Surrogate-model predictions

surrogate HSE06 predicts that F at a site normally held by N with an extra Fe atom between lattice sites as its nearest neighbour in c-BN has an association energy for F_N(+2) + Fe_i(+1) → F_N–Fe_i(+3) of -1.53 eV.
ML-estimated HSE06 gives N on O's site next to W on Zr's site in Hf0.5Zr0.5O2 in hafnia's polar orthorhombic form, with Hf and Zr in alternate (001) planes a binding energy of the complex formed via N_O(-1) + W_Zr(-3) → N_O–W_Zr(-4) of -0.3 eV.
ML-estimated HSE06 gives the first-neighbour pair formed by Al occupying one Hf site and a vacant Hf site in polar orthorhombic HfO2 a binding energy of the neutral pair of 1.16 eV.
surrogate HSE06 predicts that the F_i defect adjacent to Ca occupying one Sn site in rutile SnO2 has a binding energy of the neutral pair of 1.34 eV.
ML-HSE06 gives S migration by the interstitial mechanism in Cu2O in Pn-3m (cuprite, charge +2) a long-range migration barrier of 0.79 eV.
estimated HSE06 predicts that Si on O's site next to W on Y's site in bixbyite Y2O3 (remark: shallow levels aren't counted) has a +2/+1 level relative to the VBM of 2.74 eV.
surrogate HSE06 predicts that a cobalt interstitial adjacent to a vanadium interstitial in argutite (GeO₂) has a binding energy (positive if they attract) (Co_i(+1) + vanadium_i(+2) → Co_i–vanadium_i(+3)) of -0.27 eV.
ML-estimated HSE06 gives Ba on Zr's site next to Cd on Zr's site in monoclinic ZrO2 in P21/c (remark: shallow levels aren't counted) a 0/-1 level relative to the VBM of 1.16 eV.